Output of a DFT surrogate (not first-principles results)

Mn2Ni5Ag5Mo2Pd2 (Pbam) was studied in ML-r2SCAN, where its interband part of Im ε(ω) at a photon energy of 0.5 eV equals 80.
A neutral vacant boron site (Va_B) in MnCo2B (P1) (B-rich) was studied in ML-r2SCAN, where its formation energy before relaxation equals 1.5 eV.
Within ML-r2SCAN shifted to the HSE06 gap, Sr3In2(PO4)4 (P21/c) is found to have a birefringence at 589 nm of 0.014.
Cu2ZnPbSe4 (Pmn21) (at 300 K) was studied in ML-r2SCAN, where its lattice thermal diffusivity (D_lat) equals 1.9 mm²/s.
ZnAlAsTe (I212121) was studied in ML-HSE06, where its atomic volume equals 26 A^3/atom.
PdLi2Au3In3 (P-62m) was studied in ML-r2SCAN, where its 450 nm reflectance equals 60 %.
NaHf4PbC8N (P31m) was studied in ML-r2SCAN, where its largest principal plasma frequency equals 4.2 eV.
Mg3Ba3P4 (P-4m2) was studied in ML-r2SCAN+rVV10, where its atomic volume equals 27 A^3/atom.
Within ML-r2SCAN, Au3Mg2Ge (Cmcm) is found to have an interband part of Im ε(ω) at a photon energy of 5 eV of 4.4.
Within ML-r2SCAN, CuMg2GeSe4 (I-42m) is found to have a visible light transmittance of a 10 nm film of 69 %.
C11H7ClAg4O (P-1) was studied in ML-r2SCAN with spin–orbit coupling, where its spin-splitting energy ΔE (CB) equals 0 meV.
Sn2MoS7 (P21/m) was studied in ML-r2SCAN+rVV10, where its min(E_non-FM) − EFM equals -7 meV per magnetic atom.